Surrogate-model predictions

compound, symmetry, case, theory, remark, result
C, Fd-3m, interstitial Be next to interstitial Li, ML-HSE, -, "pair binding energy (neutral pair from neutral constituents, positive = bound) 1.83 eV"
hafnia, #29, N_i-Fe_i complex, ML-estimated HSE, -, "pair binding energy (Fermi level at the host's own trapped hole's level, positive = bound) -2.6 eV"
wurtzite aluminum nitride, -, C_i-Zr_Al complex, estimated HSE, -, "pair binding energy (Zr_Al^+ + C_i^0 → (Zr_Al–C_i)^+, positive = bound) 0.85 eV"
wurtzite gallium nitride, #186, Fe_i-Sc_Ga complex, ML-estimated HSE, -, "pair binding energy (Sc_Ga^0 + Fe_i^+ → (Sc_Ga–Fe_i)^+, positive = bound) 0.24 eV"
ZrSiO4, I41/amd, Lu on Zr's site next to interstitial N, estimated HSE, -, "pair binding energy (Fermi energy at mid-gap, positive = bound) 0.13 eV"
4H-silicon carbide, -, Ti_Si-Ti_C complex, ML-predicted HSE, shallow levels aren't counted, E(2+/+) - E_VBM 0.55 eV
monoclinic gallium(III) oxide, -, Ga_i-Ga_i complex, estimated HSE, shallow levels aren't counted, E(4+/2+) - E_VBM 3.08 eV
tetragonal zirconium dioxide, #137, "V_Zr-mediated In_Zr diffusion, -5 charge state", estimated r²SCAN, -, migration barrier 2.72 eV